Estimates for ideal, clean interfaces

At the ML-estimated r2SCAN+rVV10 level, Ta$_2$C(0001) on ZnPtF$_6$(01-12) (remark: this method failed a lab check: work of separation) shows a W$_{sep}$ of 4.46 J/m^2.

According to ML-estimated r2SCAN+rVV10, P-31m CaSb2O6(10-12) on I-4 Cu2ZnSnS4(100) has a W$_{sep}$ of 1.05 J/m^2.

According to ML-estimated r2SCAN+rVV10, CoSn(10-10) on TaNi$_3$(001) has a W$_{sep}$ of 4.08 J/m^2.

According to ML-estimated r2SCAN+rVV10, Ba$_2$Nb$_5$O$_9$(001) on cubic GeTe(111) (remark: this method failed a lab check: work of separation) has a W$_{sep}$ of 0.96 J/m^2.

At the ML-estimated r2SCAN+rVV10 level, the CuZn(110)/NaF(110) (rock salt structure) interface (remark: this method failed a lab check: a work of adhesion's change between two substrates) shows a W$_{sep}$ of 0.56 J/m^2.

According to ML-estimated r2SCAN+rVV10, PtCoO$_2$(0001) on Ta$_5$Si$_3$(101) has a W$_{sep}$ of 6.45 J/m^2.

At the ML-estimated r2SCAN+rVV10 level, LuMg(110) on Al(100) shows a W$_{sep}$ of 2.41 J/m^2.

According to ML-estimated r2SCAN+rVV10, Pnma Pt3Ge2(100) on P21/m TiS3(001) (remark: this method failed a lab check: work of separation) has a W$_{sep}$ of 1.24 J/m^2.

At the ML-estimated r2SCAN+rVV10 level, Ir$_2$P(110) on CoSn(10-10) shows a W$_{sep}$ of 3.3 J/m^2.

According to ML-estimated r2SCAN+rVV10, AgLaOS(001) on ScPdSb(100) has a W$_{sep}$ of 1.63 J/m^2.

At the ML-estimated r2SCAN+rVV10 level, ZrSi$_2$(001) on Ba$_3$SnO(110) shows a W$_{sep}$ of 1.21 J/m^2.

According to ML-estimated r2SCAN+rVV10, HfIr$_3$(111) on B$_{13}$C$_2$(0001) has a W$_{sep}$ of 5.88 J/m^2.

At the ML-estimated r2SCAN+rVV10 level, I4/mmm WSi2(101) on Fm-3m ThSe(100) shows a W$_{sep}$ of 2.44 J/m^2.

At the ML-estimated r2SCAN+rVV10 level, ZrH$_2$(101) on NbAu$_2$(10-10) shows a W$_{sep}$ of 3.26 J/m^2.

According to ML-estimated r2SCAN+rVV10, MgGeAs$_2$(110) on MgO(100) has a W$_{sep}$ of 0.35 J/m^2.

According to ML-estimated r2SCAN+rVV10, the Sc(0001)/MgCO$_3$(10−14) (calcite structure) interface (remark: this method failed a lab check: a work of adhesion's change between two substrates) has a W$_{sep}$ of 0.98 J/m^2.

According to ML-estimated r2SCAN+rVV10, Ir$_2$Si(001) on AlB2-type YSi$_2$(10-11) has a W$_{sep}$ of 3.67 J/m^2.

According to ML-estimated r2SCAN+rVV10, V$_3$B$_2$(110) on Ta$_2$Si(211) has a W$_{sep}$ of 4.79 J/m^2.

According to ML-estimated r2SCAN+rVV10, PdCu$_3$(110) on FeAl$_6$(100) has a W$_{sep}$ of 3.98 J/m^2.

At the ML-estimated r2SCAN+rVV10 level, Ccce AuSn4(010) on Fm-3m AgBr(100) (remark: this method failed a lab check: work of separation) shows a W$_{sep}$ of 0.55 J/m^2.

At the ML-estimated r2SCAN+rVV10 level, Ti$_3$AlC(100) on monoclinic Ga$_2$O$_3$(100) (remark: this method failed a lab check: work of separation) shows a W$_{sep}$ of 2.59 J/m^2.

According to ML-estimated r2SCAN+rVV10, Ti$_2$O(10-10) on Pt(110) has a W$_{sep}$ of 6.6 J/m^2.

At the ML-estimated r2SCAN+rVV10 level, Fm-3m HfN(100) on P21/c La2SiO5(010) (remark: this method failed a lab check: work of separation) shows a W$_{sep}$ of 1.28 J/m^2.

At the ML-estimated r2SCAN+rVV10 level, PtSi(101) on RbAu(110) (remark: this method failed a lab check: work of separation) shows a W$_{sep}$ of 1.27 J/m^2.